Estimated by a model fitted to DFT

hexagonal Hf$_5$Ge$_3$(10$\bar{1}$0) on a tetragonal Pd$_4$Se(110) substrate
functional: surrogate r2SCAN+rVV10
work of separation: 4.84 J/m²

tetragonal Ti$_5$Se$_4$(110) on a cubic AlAs(110) substrate
functional: surrogate r2SCAN+rVV10
remark: this method failed a lab check: work of separation
work of separation: 0.56 J/m²

cubic ZnSe(111)A on an orthorhombic Ag$_2$BaSnS$_4$(010) substrate
functional: surrogate r2SCAN+rVV10
work of separation: 0.79 J/m²

Ti(0001) on TaSi2(0001) (C40 structure)
functional: surrogate r2SCAN+rVV10
remark: this method has passed no lab check, and failed one on pairs that react
work of separation: 4.7 J/m²

cubic V$_3$Si(100) on a rhombohedral Ni$_3$S$_2$(10$\bar{1}$1) substrate
functional: surrogate r2SCAN+rVV10
work of separation: 3.39 J/m²

Fm-3m Rh(111) on Fm-3m La(111)
functional: surrogate r2SCAN+rVV10
work of separation: 4.38 J/m²

cubic BeSe(110) on a rhombohedral MgTiO$_3$(10$\bar{1}$4) substrate
functional: surrogate r2SCAN+rVV10
work of separation: 1.31 J/m²

pyrochlore La$_2$Sn$_2$O$_7$(100) on an orthorhombic Bi$_2$SiO$_5$(100) substrate
functional: surrogate r2SCAN+rVV10
work of separation: 1.91 J/m²

Fm-3m Co2MnSi(110) on P-4m2 Si3Ge(112) [diamond structure (110)]
functional: surrogate r2SCAN+rVV10
remark: this method failed a lab check: work of separation
work of separation: 3.32 J/m²

Sr(111) bonded to TaN-terminated Ta$_2$N(10$\bar{1}$1)
functional: surrogate r2SCAN+rVV10
remark: this method has passed no lab check, and failed one on pairs that react
work of separation: 1.74 J/m²

cubic Nb$_3$Sn(111) on a cubic LuS(100) substrate
functional: surrogate r2SCAN+rVV10
work of separation: 2.17 J/m²

tetragonal Sr$_4$As$_2$O(001) on a M-GdNbO$_4$(110) substrate
functional: surrogate r2SCAN+rVV10
work of separation: 1.37 J/m²